A fitted model's guesses for known or invented materials.

When W on Be's site in HgBe4Se4Te (Imm2) (in the growth that favours it most) is calculated with ML-r2SCAN with HSE06 band edges (remark: further charges may be stable), the formation energy in the 0 charge state with the Fermi level at the valence band maximum is 3.62 eV. When the C_O defect in RhInSr3O6 (R-3c, no. 167) (at the chemical potential limit most favorable to the defect) is calculated with ML-r2SCAN with HSE06 band edges (remark: further charges may be stable), the formation energy in the 0 charge state with the Fermi level at the valence band maximum is 6.55 eV. When Al on Sn's site in TiSn2O4 (P42/mbc) (in the growth that favours it most) is calculated with ML-r2SCAN with HSE06 band edges (remark: further charges may be stable), the formation energy in the 0 charge state with the Fermi level at the valence band maximum is 1.90 eV. We ran ML-r2SCAN+rVV10 with HSE06 band edges on Se on Br's site in CsCdBr3 (P63/mmc) (in the growth that favours it most) (remark: further charges may be stable) and found that its formation energy in the 0 charge state with the Fermi level at the valence band maximum is 1.40 eV. When C on As's site in RhSbAs (P21/c) (in the growth that favours it most) is calculated with ML-r2SCAN with HSE06 band edges (remark: further charges may be stable), the formation energy in the 0 charge state with the Fermi level at the valence band maximum is 3.94 eV. We ran ML-r2SCAN with HSE06 band edges on Te on As's site in AuGeAs (C2) (in the growth that favours it most) (remark: further charges may be stable) and found that its formation energy in the 0 charge state with the Fermi level at the valence band maximum is 0.67 eV. When the H_i defect in zirconium tetrafluoride (P21/c, no. 14) (at the chemical potential limit most favorable to the defect) is calculated with ML-r2SCAN with HSE06 band edges (remark: further charges may be stable), the formation energy in the 0 charge state with the Fermi level at the valence band maximum is 2.66 eV. We ran ML-r2SCAN+rVV10 with HSE06 band edges on substitutional vanadium on the indium site in AlIn7P8 (F-43m, no. 216) (at the chemical potential limit most favorable to the defect) (remark: further charges may be stable) and found that its formation energy in the 0 charge state with the Fermi level at the valence band maximum is 1.47 eV. When the As_Sb defect in GaIr2Nb2Sb (I-42d, no. 122) (at the chemical potential limit most favorable to the defect) is calculated with ML-r2SCAN with HSE06 band edges (remark: further charges may be stable), the formation energy in the 0 charge state with the Fermi level at the valence band maximum is 0.16 eV. We ran ML-r2SCAN with HSE06 band edges on the Fe_Li defect in BaLi4P2 (R-3m, no. 166) (at the chemical potential limit most favorable to the defect) (remark: further charges may be stable) and found that its formation energy in the 0 charge state with the Fermi level at the valence band maximum is 1.21 eV. When O on P's site in SiP2 (Pbam) (in the growth that favours it most) is calculated with ML-r2SCAN+rVV10 with HSE06 band edges (remark: further charges may be stable), the formation energy in the 0 charge state with the Fermi level at the valence band maximum is 2.54 eV. We ran ML-r2SCAN with HSE06 band edges on the Zr_Mo defect in MoLi4O5 (P-1, no. 2) (at the chemical potential limit most favorable to the defect) (remark: further charges may be stable) and found that its formation energy in the 0 charge state with the Fermi level at the valence band maximum is 3.35 eV. We ran ML-r2SCAN with HSE06 band edges on the Yb_Ni defect in NiFeO2 (Cmcm, no. 63) (at the chemical potential limit most favorable to the defect) (remark: further charges may be stable) and found that its formation energy in the 0 charge state with the Fermi level at the valence band maximum is 2.42 eV. When the Fe_Zn defect in ZnHgMg2Se4 (I-42m, no. 121) (at the chemical potential limit most favorable to the defect) is calculated with ML-r2SCAN+rVV10 with HSE06 band edges (remark: further charges may be stable), the formation energy in the 0 charge state with the Fermi level at the valence band maximum is 0.26 eV. We ran ML-r2SCAN with HSE06 band edges on the Zn_Ca defect in WCdCa2O6 (P-31m, no. 162) (at the chemical potential limit most favorable to the defect) (remark: further charges may be stable) and found that its formation energy in the 0 charge state with the Fermi level at the valence band maximum is 0.83 eV. We ran ML-r2SCAN with HSE06 band edges on the V_Sn defect in Sn3NaP3 (Pmc21, no. 26) (at the chemical potential limit most favorable to the defect) (remark: further charges may be stable) and found that its formation energy in the 0 charge state with the Fermi level at the valence band maximum is 1.74 eV.